Rough figures, taken from calculations and perturbed at random

Calculations on interstitial Mg atoms carrying total charge +2 in La2O3 (hexagonal) with approximate HSE06 (remark: The lowest form's or the saddle's largest moves, in the smaller cell and then in HSE06, add up to over 0.8 Å, so HSE06's value is less sure) yield a long-range migration barrier (within the (0 0 1) plane) of 0.99 eV. Calculations on Cl on C's site next to vanadium (V, which isn't a vacancy) on Si's site in 4H-SiC [P63mc] with approximate hybrid DFT (HSE06) yield a binding energy Eb (Cl_C^2+ + vanadium_Si^- -> (Cl_C-vanadium_Si)^+, energy cost of separating the pair) of 1.74 eV. Calculations on the nearest-neighbour pair of F substituting for O and the Cl_O substitutional defect in monoclinic ZrO2 [P21/c] with approximate HSE06 yield an energy gain upon Cl_O(-1) + F_O(0) + e⁻ → Cl_O–F_O(-2) of 0.26 eV. Calculations on the nearest-neighbour configuration of a single O atom replacing N and the Sc-on-Al substitution in wurtzite AlN with approximate HSE06 yield an equilibrium binding energy at the valence band's top of 0.26 eV. Calculations on Sr on Hf's site next to Ta on Hf's site in monoclinic HfO2 with approximate HSE06 yield a (-2/-3) level measured from the valence band maximum of 5.72 eV. Calculations on the O interstitial in ZrN (rock-salt) with approximate r2SCAN yield a diffusion barrier (in all three dimensions) of 1.85 eV. With approximate HSE06, we obtain for substitutional Hf on the Al site with the O monovacancy as its nearest neighbour in sapphire (Al2O3) a ε(0/-1) referenced to the valence band edge of 6.61 eV. With approximate HSE06, we obtain for a C interstitial beside Zn in place of one Si atom in silicon (remark: Zn_Si–C_i can rearrange into a lower defect) a -1/-2 level relative to the VBM of 1 eV. With approximate HSE06, we obtain for the N_O-N_O complex in β-Ga2O3 [C2/m] a ε(+3/+2) referenced to the valence band edge of 1.64 eV. Calculations on Ti hopping via vacancies in BAs [F-43m] (zinc-blende, on B's site, paired with a vacancy of B, charge -2) with approximate r2SCAN (remark: In r2SCAN, at the lowest form, the triplet lies only +0.22 eV from the closed shell before it relaxes, and it has a path only in the smaller cell) yield an energy barrier for diffusion (excluding formation) (in all three dimensions) of 3.57 eV. Calculations on O on S's site next to Ta on W's site in 2H-WS2 [P63/mmc] with approximate HSE06 yield a complex binding energy with E_F at the valence band's top of 0.31 eV. With approximate HSE06, we obtain for Ge on C's site next to a vacancy of C in cubic diamond (C) a pair binding energy at total charge 0 of 5.93 eV. Calculations on Ga on Ti's site next to interstitial H in rutile TiO2 [P42/mnm] with approximate HSE06 (remark: sensitive to the host's soft mode) yield a binding energy (positive if they attract) (Ga_Ti(-1) + H_i(0) → Ga_Ti–H_i(-1)) of -0.03 eV. Calculations on interstitial As diffusion in Si3N4 [P63/m] (β-phase, charge +1) with approximate r2SCAN yield a migration enthalpy (along [0 0 1]) of 0.48 eV. Calculations on Ga on Si's site next to Ga on Si's site in α-quartz SiO2 with approximate HSE06 yield a binding energy (positive if they attract) (Ga_Si(-1) + Ga_Si(0) → Ga_Si–Ga_Si(-1)) of 1.18 eV. With approximate HSE06, we obtain for Te on the As sublattice with the O-on-As substitution as its nearest neighbour in zinc-blende GaAs (remark: the host may rearrange around O_As–Te_As(0)) a binding energy, neutral complex from neutral partners of 1.62 eV.